# Neural-network predictions for known or invented materials (not calculations)

Task: estimate the ML-r2SCAN+D3 result for Ge$_{26}$Sb$_{26}$Te$_{48}$ glass (remark: a learned potential made the glass).
Answer: formation energy E$_f$ 0.04 eV per atom

Task: estimate the ML-r²SCAN result for B$_3$GaLa (P$\bar{4}$m2) (remark: without LO-TO splitting).
Answer: top zone-centre optical mode 877 cm-1